Machine-learning estimates, not calculations

monoclinic TaTe2 (20-1)/cubic FeNi3 (110) interface
functional: ML-predicted r²SCAN+rVV10
interface separation energy: 1.56 J/m^2

cubic Au (100)/rhombohedral Ba2NF (10-14) interface
functional: ML-predicted r²SCAN+rVV10
remark: this method failed a lab check: work of separation
interface separation energy: 1.37 J/m^2

cubic Au (100)/trigonal Ba3MgNb2O9 (01-11) interface
functional: ML-predicted r²SCAN+rVV10
remark: this method failed a lab check: work of separation
interface separation energy: 0.95 J/m^2

P42/mnm IrO2(110) on Pm-3m NdHg(111)
functional: ML-predicted r²SCAN+rVV10
interface separation energy: 4.3 J/m^2

I4/mmm WSi2(101) on P63/mmc Tm(0001)
functional: ML-predicted r²SCAN+rVV10
interface separation energy: 3.86 J/m^2

hexagonal Cd (10-10)/hexagonal LaCu2 (10-11) interface
functional: ML-predicted r²SCAN+rVV10
interface separation energy: 1.85 J/m^2

Fm-3m Co2FeAl(111) on Fm-3m LaS(100)
functional: ML-predicted r²SCAN+rVV10
interface separation energy: 2.05 J/m^2

hexagonal Ti2GaN (0001)/trigonal Ag2F (10-10) interface
functional: ML-predicted r²SCAN+rVV10
interface separation energy: 4.22 J/m^2

hexagonal Re (10-11)/orthorhombic CrB (111) interface
functional: ML-predicted r²SCAN+rVV10
interface separation energy: 5.56 J/m^2

interface between Sb (0001) and Nb-ended 211 MAX-structured Nb2AlC (0001)
functional: ML-predicted r²SCAN+rVV10
remark: this method has passed no lab check, and failed one on pairs that react
work of interfacial separation per unit area: 2.22 J/m^2

Cmc21 Cs2S3(110) on I4/mmm Tb2O2Te(101)
functional: ML-predicted r²SCAN+rVV10
interface separation energy: 0.53 J/m^2

Tl(0001) on LaGaO3(010) (orthorhombic perovskite structure)
functional: ML-predicted r²SCAN+rVV10
remark: this method failed a lab check: a work of adhesion's change between two substrates
work of interfacial separation per unit area: 1.33 J/m^2